These calculated values have been blurred a little, so none is exact

{"compound": "α-Al2O3", "system": "La occupying one Al site immediately neighbouring one Si atom in place of a host Al atom", "method": "approximate HSE06", "transition level for +1/-1 relative to the VBM [eV]": 7.2}
{"compound": "baddeleyite (ZrO2)", "system": "Mg on Zr's site next to interstitial H", "method": "approximate HSE06", "-1/-3 charge-state transition energy above the VBM [eV]": 4.63}
{"compound": "InGaZnO4", "space_group": "P2/m", "system": "vacancy of Ga next to a vacancy of O, an ordered alloy", "method": "approximate HSE06", "position of the 0/-1 level above the VBM [eV]": 1.1}
{"compound": "HfO2", "space_group": "Pca21", "system": "substitutional lanthanum on the hafnium sublattice", "method": "approximate HSE06", "remark": "the host may rearrange around La_Hf(+1); the host may rearrange around La_Hf(+2)", "thermodynamic charge transition level (+2/+1) from the valence band [eV]": 0.44}
{"compound": "wurtzite GaN", "system": "complex of Sc substituting for Ga and a N interstitial", "method": "approximate HSE06", "(0/-1) level measured from the valence band maximum [eV]": 2.17}
{"compound": "zircon-type HfSiO4", "system": "Y_Hf-Y_Hf pair", "method": "approximate HSE06", "transition level above valence band (-1/-2) [eV]": 0.85}
{"compound": "wurtzite BeO", "space_group": "P63mc", "system": "lithium replacing a beryllium atom beside boron on the beryllium site", "method": "approximate HSE06", "transition level above valence band (+1/0) [eV]": 0.69}
{"compound": "orthorhombic Si2N2O", "system": "V_O-V_Si pair", "method": "approximate HSE06", "remark": "v_O–v_Si(-3) may not be converged; v_O–v_Si(-4) may not be converged", "transition level above valence band (-3/-4) [eV]": 5.55}
{"compound": "2H-MoS2", "space_group": "P63/mmc", "system": "Nb on Mo's site next to P on S's site", "method": "approximate HSE06", "transition level above valence band (-1/-2) [eV]": 0.13}
{"compound": "HfZrO4", "space_group": "Pc", "system": "complex of substitutional Mg on the Hf site and the Al-on-Zr substitution at nearest-neighbour separation, an ordered alloy", "method": "approximate HSE06", "remark": "the host may rearrange around Al_Zr–Mg_Hf(-1); Al_Zr–Mg_Hf can rearrange into a lower defect", "transition level above valence band (-1/-3) [eV]": 1.33}
{"compound": "alpha-quartz SiO2", "space_group": "P3221", "system": "C occupying one O site adjacent to one F atom in an interstitial position", "method": "approximate HSE06", "remark": "C_O–F_i(+3) can rearrange into a lower defect; C_O–F_i(+3) may not be converged; C_O–F_i can rearrange into a lower defect; the host may rearrange around C_O–F_i(+3)", "+3/+1 ionization level above the VBM [eV]": 0.61}
{"compound": "4H-SiC", "space_group": "P63mc", "system": "first-neighbour pair formed by N at a site normally held by C and Be on the Si sublattice", "method": "approximate HSE06", "ε(0/-1) above the valence band maximum [eV]": 0.81}
{"compound": "hexagonal La2O3", "system": "interstitial H", "method": "approximate HSE06", "ε(+1/-1) − E_V [eV]": 3.39}